Rough figures, taken from calculations and perturbed at random.

Applied to Pt_i diffusion in ordered ferroelectric HfZrO4 (Pc, q=0), approximate r2SCAN gives the upper-bound migration barrier for 2D percolation within the (0 1 0) plane as 0.91 eV.
With exchange and correlation described by approximate HSE06, the (6+/+) level's depth below the conduction band minimum for N on O's site next to Nb on Sn's site in rutile SnO2 (P42/mnm) (remark: N_O–Nb_Sn(+6) may not be converged; the host may rearrange around N_O–Nb_Sn(+6)) is 2.7 eV.
Result for C_Ga–V_N in wurtzite GaN (P63mc) (remark: C_Ga–v_N can rearrange into a lower defect), approximate HSE06 level, metastable (3+/2+) level's depth below the conduction band minimum: about 2.80 eV.
Note that the approximate HSE06 + SOC dopant segregation energy referenced to the bulk for P_Si at film site 3 (coordinated by 7 Ti and 2 Si) of the a-Ti0.50(Si,Ge)0.50/Si0.5Ge0.5 contact (sample 2) is -1.28 eV.
With exchange and correlation described by approximate r2SCAN+rVV10, the unrelaxed work of separation W_sep for monolayer SnSe on ZrTe2 is 0.2 J m-2.
If you need the p-type Schottky barrier height for the W (110)/single-layer MoTe2 junction (remark: this method failed a lab check: a barrier's change between two contacts, against spectra), approximate r2SCAN+rVV10 with HSE06 band edges gives 0.61 eV.
Property: p-type Schottky barrier height; system: VNi3/O-terminated diamond (111) (remark: this method failed its lab check); approximate r2SCAN with HSE06 band edges value: about 2.08 eV.
Applied to a substitutional P impurity (Ge or Si site) at the Ge-on-Si(001) interface (1.69×10¹⁴ per cm²), approximate HSE06 gives the E_rel (substitutional, Si atomic layer 2, main interface site = 0) as 0.12 eV.
If approximate HSE06 is used for Zr on Hf's site next to interstitial F in monoclinic HfO2 (P21/c) (remark: the host may rearrange around Zr_Hf–F_i(0); Zr_Hf–F_i can rearrange into a lower defect; the host may rearrange around F_i(0); F_i can rearrange into a lower defect), the resulting complex binding energy (neutral pair from neutral constituents, isolated defects minus complex) is about -0.03 eV.
The ΔE vs. main interface site (Si site, atomic layer 5 of Si) that approximate r2SCAN assigns to substitutional B on Ge or Si sites at the Si0.75Ge0.25/Si(110) interface (1.19×10¹⁴ per cm²) (remark: the alloy is an ordered stand-in) is about 0.12 eV.
For Al in place of Ge or Si at the interface of Ge on Si(111) (1.95×10¹⁴ per cm²), the approximate HSE06 E_seg (from bulk Si) is about -0.56 eV.
In this work, the separation work for B2 TbMg (110) on a rhombohedral TiNb3O6 (10-11) substrate (remark: this method failed a lab check: work of separation) at the approximate r2SCAN+rVV10 level is 2.10 J m-2.
The approximate r2SCAN data give the change in the band discontinuities (GaP minus silicon) for interstitial oxygen at the interface of GaP grown on (001)-oriented silicon (0.84×10¹⁴ per cm²) as 0.00 eV.
